# Estimates from a network trained on simulations for materials that may not exist (not first-principles results)

When Al2Li2S6Si [Cc] is calculated with ML-r2SCAN meta-GGA, the optical permittivity ε_opt is 4.13. When LiO6SbW [Pna2_1] is calculated with ML-HSE06 hybrid DFT, the estimated bandgap energy is 4.35 eV. When SrZrHf2N4 [Imma] is calculated with ML-r2SCAN meta-GGA, the ΔH_f is -1.72 eV per atom. When a stack of two Mg2AsTe2 monolayers is calculated with ML-r²SCAN+rVV10 (remark: this method failed a lab check), the separation energy per unit area is 0.284 J/m2. We ran ML-r2SCAN meta-GGA on Re3Sc5 [P6_3/mcm] and found that its estimated bandgap energy is 0.00 eV. When H in an interstitial position in boron arsenide (BAs) [F-43m] is calculated with an ML model of the study of a defect (r²SCAN, against HSE06's band edges) (remark: further charges may be stable), the ΔH_f of the defect at E_F = E_VBM + E_g/2 in its most favorable growth limit is 3.07 eV. We ran ML-r2SCAN meta-GGA on Be dissolved in Mo at 450 K and found that its grain boundary segregation free energy is -1.36 eV. When amorphous Zn69Al31 is calculated with ML-r2SCAN meta-GGA (remark: a learned potential made the glass), the mass density is 5.46 g/cm3.